Estimated by a model fitted to DFT

- Ta(110)/VC(110) (rock salt structure) stack: ML-estimated r2SCAN+rVV10 (remark: this method has passed no lab check, and failed one on pairs that react) ideal work of separation (W_sep) 5.7 J/m2
- trigonal CaIr₂P₂(101̄0)/monoclinic HgCdO₂(111̄) junction: ML-estimated r2SCAN+rVV10 separation work 1.5 J/m2
- cubic LaH₂(111)/tetragonal ZnGa₂S₄(100) junction: ML-estimated r2SCAN+rVV10 (remark: this method failed a lab check: work of separation) separation work 1.4 J/m2
- Pm-3m YAg(110) on I41/amd Sn(110): ML-estimated r2SCAN+rVV10 separation work 2 J/m2